Properties predicted by machine learning for known or invented materials

[ML-r2SCAN+rVV10 with HSE06 band edges] Au(001) on Y2Si2O7(111) (thortveitite structure): electron barrier = 3.23 eV
[ML-r2SCAN+rVV10 with HSE06 band edges] Al-terminated lithium aluminate (101)–cobalt (0001) interface: electron barrier = 3.22 eV
[ML-r2SCAN+rVV10 with HSE06 band edges] potassium chloride (110)–zirconium (0001) interface: electron barrier = 1.38 eV
[ML-r2SCAN+rVV10 with HSE06 band edges] lithium tantalate (10−10)–aluminum (111) interface: electron barrier = 0.71 eV
[ML-r2SCAN+rVV10 with HSE06 band edges] W(110) on Al-ended LiAlO2(101) (γ-LiAlO2 structure): electron barrier = 2.88 eV
[ML-r2SCAN+rVV10 with HSE06 band edges] potassium chloride (001)–ruthenium (0001) interface: electron barrier = 2.70 eV
[ML-r2SCAN+rVV10 with HSE06 band edges] lanthanum scandate (100)–antimony (0001) interface: electron barrier = 3.17 eV
[ML-r2SCAN+rVV10 with HSE06 band edges] magnesium gallate (001)–tantalum (110) interface: electron barrier = 0.85 eV
[ML-r2SCAN+rVV10 with HSE06 band edges] calcium molybdate (001)–titanium (0001) interface: electron barrier = 0.58 eV
[ML-r2SCAN+rVV10 with HSE06 band edges] Cu3Au(111) on LaAlO3(10−10) (rhombohedral perovskite structure): electron barrier = 2.04 eV
[ML-r2SCAN+rVV10 with HSE06 band edges] Hf-terminated strontium hafnate (010)–gold (001) interface: electron barrier = 3.12 eV
[ML-r2SCAN+rVV10 with HSE06 band edges] lanthanum oxybromide (001)–rhenium (0001) interface: electron barrier = 1.42 eV
[ML-r2SCAN+rVV10 with HSE06 band edges] Bi(0001) on TeO2(101) (paratellurite structure): electron barrier = 1.50 eV
[ML-r2SCAN+rVV10 with HSE06 band edges] tantalum pentoxide (111)–calcium (001) interface: electron barrier = 0.39 eV
[ML-r2SCAN+rVV10 with HSE06 band edges] sodium tantalate (120)–cobalt (0001) interface: electron barrier = 0.29 eV
[ML-r2SCAN+rVV10 with HSE06 band edges] tungsten trioxide (010)–titanium nitride (001) interface: electron barrier = -0.10 eV
[ML-r2SCAN+rVV10 with HSE06 band edges] Tl(0001) on Sr-ended SrHfO3(101) (orthorhombic perovskite structure): electron barrier = 2.74 eV
[ML-r2SCAN+rVV10 with HSE06 band edges] beryllium oxide (10−10)–bismuth (0001) interface: electron barrier = 5.29 eV
[ML-r2SCAN+rVV10 with HSE06 band edges] bixbyite-structured indium oxide (110)–bismuth (0001) interface: electron barrier = 0.12 eV
[ML-r2SCAN+rVV10 with HSE06 band edges] BaO-terminated barium zirconate (001)–silver (001) interface: electron barrier = 2.17 eV
[ML-r2SCAN+rVV10 with HSE06 band edges] magnesium titanate (10−14)–scandium trialuminide (111) interface: electron barrier = 0.79 eV
[ML-r2SCAN+rVV10 with HSE06 band edges] aluminum fluoride (11−20)–cadmium (0001) interface: electron barrier = 1.11 eV
[ML-r2SCAN+rVV10 with HSE06 band edges] scandium phosphate (100)–zirconium (0001) interface: electron barrier = 1.67 eV
[ML-r2SCAN+rVV10 with HSE06 band edges] thorium dioxide (111)–gold (001) interface: electron barrier = 3.19 eV
[ML-r2SCAN+rVV10 with HSE06 band edges] yttrium orthosilicate (001)–ruthenium aluminide (110) interface: electron barrier = 3.19 eV
[ML-r2SCAN+rVV10 with HSE06 band edges] yttrium orthovanadate (100)–indium (101) interface: electron barrier = 0.22 eV
[ML-r2SCAN+rVV10 with HSE06 band edges] yttrium tantalate (010)–CuAu (101) interface: electron barrier = 1.46 eV
[ML-r2SCAN+rVV10 with HSE06 band edges] tantalum(V) nitride (110)–bismuth (0001) interface: electron barrier = 0.46 eV
[ML-r2SCAN+rVV10 with HSE06 band edges] magnesium carbonate (10−14)–zinc (0001) interface: electron barrier = 2.54 eV
[ML-r2SCAN+rVV10 with HSE06 band edges] gallium nitride (10−10)–gold (001) interface: electron barrier = 1.61 eV
[ML-r2SCAN+rVV10 with HSE06 band edges] Al2SiO5 (101)–aluminum (001) interface: electron barrier = 2.31 eV
[ML-r2SCAN+rVV10 with HSE06 band edges] Pd(111) on MgF2(101) (rutile structure): electron barrier = 3.94 eV